Approximate values: calculated results with some random noise added.

Based on approximate r2SCAN+rVV10, the work of separation for tetragonal BaTiO3(110)/monoclinic Pb2O3(100) is estimated at about 1.06 J m-2.
At the approximate HSE06 level, the binding energy of the complex (neutral defects, positive = bound) for P on Si's site next to interstitial H in HfSiO4 (I41/amd) is 4.0 eV.
System: Ga substituting for Al in α-Al2O3 (remark: some electrons of Ga_Al(-2) may be the host's own); functional: approximate HSE06; charge-state transition level (0/-2) under the CBM: 0.53 eV.
The table lists the approximate r2SCAN (VASP, relaxed, k points: 3) electron barrier height shift for the S_Si impurity at film site 8 in wide sample 9 of the Si/a-Ti0.50Si0.50 interface (local coordination 5 Ti + 3 Si) as -0.01 eV.
With approximate HSE06, the metastable charge-state transition level (+2/+1) referenced to the VBM for a vacancy of O next to a vacancy of O in alpha-quartz GeO2 (P3121) (remark: v_O–v_O(+2) may not be converged) is 3.18 eV.
The entry for a Cu interstitial in alpha-Al2O3 (R-3c) (remark: the host may rearrange around Cu_i(-1)) records the approximate HSE06 charge-state transition level (+1/-1) under the CBM as about 1.3 eV.
For ML WSe2/V(100) (remark: the sheet didn't stay whole), we find the approximate r2SCAN+rVV10 unrelaxed W_sep to be 2.0 J m-2.
We consider Ru hopping between interstitial positions in hexagonal La2O3 (P-3m1, 2+ charge state) (remark: If the spin changes on the way, to 2 unpaired electrons, the barrier in r2SCAN could be as low as 2.71 eV; If the spin changes on the way, to 2 unpaired electrons, the barrier in HSE06 could be as low as 2.69 eV), for which the approximate HSE06 energy barrier for migration within the (0 0 1) plane is 3.6 eV.
Density functional theory with approximate HSE06 puts the partitioning energy (bulk In0.25Ga0.75N minus bulk GaN) for cadmium sitting on gallium or indium sites where the In0.25Ga0.75N layer meets the underlying GaN(0001) (at a coverage of 2.85 × 10¹⁴ atoms cm⁻²) (remark: a nearly equal site gives another shift) at -0.24 eV.
With exchange and correlation described by approximate HSE06 + spin-orbit coupling, the valence-band edge of the first layer above that of the second layer for the Al0.3125Ga0.6875As0.625P0.375–Al0.375Ga0.625As0.1875P0.8125 heterointerface grown on In0.1875Ga0.8125P(001) is about 0.36 eV.
Property: valence-band edge of the film above that of the substrate; system: the monoclinic Al2O3(100)/tetragonal GeO2(100) heterointerface; approximate r2SCAN+rVV10 with HSE06 band edges value: 0.55 eV.
The approximate HSE06 result for the three-dimensional migration energy of Na hopping between interstitial positions in zinc blende GaP (F-43m, 1+ charge state) is about 1.2 eV.
In the approximate HSE06 + spin-orbit coupling description of In0.125Al0.875N/AlN on Al0.625Ga0.375N(0001), the conduction-band edge of the second layer above that of the first layer is about 0.76 eV.
What does approximate PBE0 give for the charge-state transition level (+1/0) referenced to the VBM of Ge on Ga's site next to N on O's site in β-Ga2O3 (C2/m)? 1.76 eV.
When the ZnSe–ZnSe0.6875S0.3125 heterointerface grown on GaAs(001) is treated with approximate HSE06 + spin-orbit coupling, the valence-band edge of the first layer above that of the second layer is about 0.2 eV.
